Crystal & Space group & Case & Theory & Remark & Result \\
\hline
junction between In$_{0.5625}$Al$_{0.1875}$Ga$_{0.25}$As$_{0.4375}$P$_{0.5625}$ and In$_{0.5}$Al$_{0.4375}$Ga$_{0.0625}$As grown on GaSb(001) & - & - & ML-HSE06 + SOC & this method failed a lab check & valence band offset (first layer relative to the second layer) 0.01 eV \\
monoclinic Zr$_{4}$GeTa$_{2}$O$_{14}$(311) & C2/c, No. 15 & from the bulk band edges & ML-r²SCAN & - & ionisation energy 6.56 eV \\